Estimates from a network trained on simulations for materials that may not exist (not calculations).

Calculations on a (110)-oriented surface of Hf10Cu3Zn3Ni8 in #3 with ML-r²SCAN yield an energy of oxygen adsorption with the regularized-restored SCAN (r²SCAN) functional of -2.97 eV.

With ML-r2SCAN with HSE06 band edges, we obtain for a film of TiPt3 on ZnO(10-10) (remark: this method failed a lab check) a φBn of -0.08 eV.

With ML-RPBE, we obtain for a (201)-oriented surface of Pt2InIr5Mg2 in #127 a ΔE_O (RPBE) of 0.00 eV.

Calculations on Ag2NbCeYb2B2 in #187 with ML-r²SCAN yield an ωp of 2.02 eV.